This document contains no calculations or measurements, only machine-learned estimates of what each named method would give. Some random noise has been added.

Turning to Au on Zn's site next to interstitial Cu in ZnTe (F-43m), the ML-DFT-HSE06 Eb for neutral pair from neutral constituents (energy cost of separating the pair) amounts to 2.26 eV.
ML-r2SCAN+rVV10 | the copper (111)/MoSi-terminated trimolybdenum silicide (001) junction incorporating N at a dose of 1.4e15 cm^-2 (remark: this method has passed no lab check, and failed one on pairs that react) | film-substrate work of separation (including relaxation, with the impurity remaining on the surface where it is more stable) | 2.07 J/m²
Note on Te on the Si sublattice at the silicon (110) face beneath a layer of cobalt disilicide (remark: an idealized interface): segregation energy (dopant energy at the best interface site minus that inside the semiconductor) with ML-DFT-r2SCAN is about -1.57 eV.
The short answer is that the ML-r2SCAN+rVV10 film-substrate work of separation (including relaxation, with the impurity remaining on the surface where it is more stable) for the tin (100)-on-strontium oxide (110) interface carrying P at an areal density of 9.8 nm^-2 (remark: this method failed a lab check: a work of adhesion's change between two substrates) is 0.5 J/m².
Here the interfacial segregation energy (energy at the preferred interface site, taking the semiconductor interior as zero) for the Zn interstitial at the interface that silicon (100) forms with Ti3Au (remark: an idealized interface) is given by ML-DFT-r2SCAN as -1.62 eV.
The binding energy (positive if they attract) (between neutral defects) for the Al_i-La_Ga associate in GaAs, according to ML-DFT-HSE06, is 0.9 eV.
ML-DFT-r2SCAN solute segregation energy (energy with the dopant at its preferred interface site less that with it in the semiconductor) for the In_Si substitutional defect in the interfacial region of molybdenum mononitride/silicon (100) (remark: an idealized interface): about -0.7 eV.
For reference, the ML-DFT-r2SCAN work of separation after relaxation for tungsten (110) on polar orthorhombic hafnia-structured zirconia (110) with 5.4 atoms/nm² of Si between them (remark: not checked against measurements) is about 1.30 J/m².
Here the binding energy Eb (> 0 is attractive) for neutral defects for P on O's site next to Si on O's site in alpha-quartz GeO2 (P3121) is given by ML-DFT-HSE06 as 1.5 eV.
For Cu on Ge's site next to interstitial Nb in zinc-blende SiGe (F-43m, an ordered alloy), the pairing energy (neutral pair from neutral constituents, isolated defects minus complex) at the ML-DFT-HSE06 level of theory is 2.02 eV.
Question: For the B_i defect placed at the Lu5Si3-on-silicon (100) interface (remark: an idealized interface), what is the interface segregation energy (referenced to the dopant inside the semiconductor, negative if the best interface site attracts it) in ML-DFT-r2SCAN? Answer: -3.4 eV.
ML-DFT-HSE06 predicts the binding energy (positive if they attract) (between neutral defects) for Ge on Ti's site next to interstitial Mo in anatase TiO2 (I41/amd) to be 0.5 eV.
